Estimates, from a fitted model

For each compound: ML-estimated band gap [eV]; ML-estimated melting point [kelvins]; ML-estimated thermal conductivity [W/(m K)]; ML-estimated formation enthalpy [eV/atom]
NaS₃SbSr, 2.25 1000 0.87 -1.29
InO6SbSr1.6Ba0.4, 3.93 2100 2.54 -2.53
Mn₀.₀₄Mg₀.₉₆F₂, 9.81 1400 12.5 -3.86
B₅Cd₈FS₁₅, 2.76 1100 1.35 -0.69
Hg₂MgTe₄Zn, 1.00 1100 0.80 -0.46
Cu0.91Mg0.09O, 1.52 1400 4.13 -0.95
MgI1.8Br0.2O6, 4.20 740 1.36 -0.95
Sr₂Hf₁.₇₅Zr₅.₂₅O₁₆, 5.21 2600 1.83 -3.77